Estimates, from a fitted model

Table. ML-estimated band gap E_g [eV].
NaCdBO3: 4.04
Al2TeS: 2.09
I1 N1: 2.05
Cu3 H1 Na2 O12 P3: 3.09
Ca2.95C0.05Al3N5: 3.80
Co1 Mo2 O10 P2: 1.80
Cu7GeSe5I0.8Cl0.2: 1.37
Bi1 O9 Sb1 Se3: 3.62